Formula	Symmetry	Theory	Remark	Result
GdAu3	R-3m	ML-r²SCAN, quasi-harmonic to first order	-	average linear CTE at 300 K (r2SCAN) 16.4 10⁻⁶/K
GaB4As5	C2	ML-r²SCAN+rVV10	-	shear elastic modulus 107 GPa
amorphous Hf0.72Ta0.24Zr0.04O2.12	-	ML-r²SCAN	a learned potential made the glass	εs 19.4
monoclinic Ba2ZnO3 (010)/hexagonal CdSe (10-10)	-	ML-r²SCAN+rVV10	this method failed a lab check	ideal work of separation (W_sep) 0.62 J/m²
SrAg2GeSe4	I222	ML-HSE	-	optical dielectric constant 6.83
Ba3Br5F	C2/c	ML-r²SCAN+rVV10	-	mh* 3.5 mₑ
BaY2In3	Amm2	ML-r²SCAN	-	predicted electronic band gap 0.00 eV
amorphous aluminum barium oxynitride (Ba/(Al+Ba) = 0.41, N/(N+O) = 0.46)	-	ML-r²SCAN	a learned potential made the glass	εs 13.7
AlP/GaAs0.1875P0.8125 on GaAs(001)	-	ML-HSE06 + spin-orbit coupling	this method failed a lab check	conduction band step from AlP to GaAs0.1875P0.8125 0.43 eV
amorphous Te0.56Hf0.44O2	-	ML-r²SCAN+rVV10	a learned potential made the glass	Young's modulus 67 GPa
Ca2TaPt3Si4	P-4m2	ML-r²SCAN	-	shear elastic modulus 45.3 GPa
In0.375Ga0.625As/GaAs0.25Sb0.75 interface (substrate: GaAs0.25Sb0.75(001))	-	ML-HSE06 + spin-orbit coupling	this method failed a lab check	valence band step from GaAs0.25Sb0.75 to In0.375Ga0.625As -0.36 eV